At the ML-r2SCAN meta-GGA level, Au3Cu4Zn2 (P-1) shows a rms Fermi velocity of 11.1 ×10⁵ m/s.

At the ML-r2SCAN meta-GGA level, BrO4Sr2V (Pbcm) shows a zero point energy of 57.3 meV/atom.

According to ML-r2SCAN+U shifted to the HSE06 gap, In8O2(TeO6)(AsO4)2 (P21/c) has a direct absorption at 589 nm of 0.0 per μm.

According to ML-r2SCAN meta-GGA, MgSb2Zr2 (P4_122) has an elastic constant (C13) of 58 GPa.

At the ML-r2SCAN meta-GGA level, AsCuLiO4 (Imma) (absolute temperature 300 K) shows a lattice thermal conductivity of 7.3 W/(m K).

At the ML-r2SCAN+rVV10 shifted to the HSE06 gap level, As6Ge2Mg3Sn (P2_1) shows an estimated onset above band gap of 0.130 eV.

At the ML-r2SCAN+rVV10 level, SrP7N4O3 (P3221) (at 300 K) shows a lattice thermal diffusivity of 1.21 mm²/s.

According to ML-r2SCAN meta-GGA, Au5Mn3ReSb9 (P-3) has a density of 9.9 g/cm³.